Fr4BaCa4H14 (space group P21)
functional: ML-DFT (r2SCAN)
effective mass (holes): 2.6 m₀

BaVTeO6 (space group P-31c)
functional: ML-r2SCAN+U
effective mass (holes): 7 m₀